A machine-learned model estimated all of the following values to approximate the stated functional; they are not calculations or measurements. Some random noise has been added.

What does estimated r2SCAN+rVV10 give for the impurity-modified work of separation of an overlayer of Li(110) on rock salt-type HfC(110) with O at a coverage of 1 ML at the buried interface (remark: this method has passed no lab check, and failed one on pairs that react)? 1.90 J/m².
Result for the TiN(001)/Zr-ended ZrB2(0001) (aluminium diboride structure) interface with 2.9e14 B atoms per square centimetre (remark: not checked against measurements), estimated r2SCAN level, impurity-modified work of separation: 2.35 J/m2.
Note that the estimated r2SCAN+rVV10 relaxed work of separation for Pt(111) on TiSi-ended Ti5Si3(0001) (Mn5Si3 structure) with Mg at an areal density of 10.5 nm^-2 between them (remark: this method has passed no lab check, and failed one on pairs that react) is 2.5 J/m².
Based on estimated r2SCAN+rVV10, the work of separation after relaxation for FeB-type TiB(210) coated with NiAl(110), with 6.4e14 H atoms per square centimetre at the boundary (remark: this method has passed no lab check, and failed one on pairs that react) is estimated at 2.85 J/m2.
The estimated r2SCAN+rVV10 result for the work of separation after relaxation of an interface holding an amount of N equivalent to 1/4 ML between Pd(111) and rock salt-type NbN(001) (remark: this method has passed no lab check, and failed one on pairs that react) is 2.6 J/m².
Based on estimated r2SCAN+rVV10, the interfacial work of separation for the Au(111)/TiN(001) (rock salt structure) interface with Cr at 0.17 monolayer coverage (remark: this method has passed no lab check, and failed one on pairs that react) is estimated at 2.10 J/m2.
What does estimated r2SCAN give for the relaxed work of separation (cost per unit area of detaching the film, with the impurity on the more favourable face) of the Mo(110)-on-Sr-ended orthorhombic perovskite-type SrHfO3(010) interface carrying 0.78 ML of Cl (remark: not checked against measurements)? 0.3 J/m2.
